crystal, functional, remark, work of separation W_sep [J/m²]
"F-43m AlP(100) on Im-3m W(100), fit 3", ML-r2SCAN+rVV10, this method failed a lab check, 4.6